According to ML-r2SCAN+rVV10, a (10-11)-oriented Ga2V4S7 surface [R3m] (from the bulk band edges) has a VBM depth below vacuum of 4.52 eV.
According to ML-r2SCAN meta-GGA, Ca24Ir5WO36 [P-1] has an estimated VBM–CBM gap of 0.07 eV.
At the ML-r2SCAN meta-GGA level, amorphous silicon sodium tantalum titanium oxide (Si0.51Na0.27Ta0.18Ti0.04O1.685) (remark: a learned potential made the glass) shows a static dielectric constant ε0 of 7.27.
At the ML-r2SCANh level, LuYB2O6 [C2/m] shows a high-frequency dielectric constant ε∞ of 3.17.
According to ML-r2SCAN+rVV10, a (1 0 0)-oriented PdTe surface [P21/c] has an electron work function of 4.94 eV.
According to ML-r2SCAN with HSE06's shift, amorphous Si30.4B4.1O62.2N3.3 (remark: a learned potential made the glass; this method failed a lab check) has an estimated Tauc gap energy ET of 7.23 eV.
According to ML-r2SCAN+rVV10 with HSE06 band edges, monolayer MoSSe (S side down) on Sb(0001) (remark: this method failed a lab check) has a Schottky barrier Φn of 0.13 eV.
According to ML-r2SCAN+rVV10 with HSE06 band edges, F_Te in Te2SO7 [Pmn21] (remark: further charges may be stable) has a (+1/0) thermodynamic transition level above the valence band edge of 1.19 eV.
At the ML-r2SCAN+rVV10 with HSE06 band edges level, 1L-WSe2/VTe2 (remark: this method failed a lab check) shows a Schottky barrier Φn of 1.30 eV.
According to ML-r2SCAN+rVV10, amorphous In46Mg29Ba25 oxide (remark: a learned potential made the glass) has a mass density of 5.57 g cm⁻³.
At the ML-r2SCAN with HSE06 band edges level, the MgCu2/CdSe(000-1) interface (remark: this method failed a lab check) shows a Schottky barrier Φn of -0.14 eV.
At the ML-r2SCAN meta-GGA level, La2Rh2Ge2Zr [C2/m] shows an estimated VBM–CBM gap of 0.00 eV.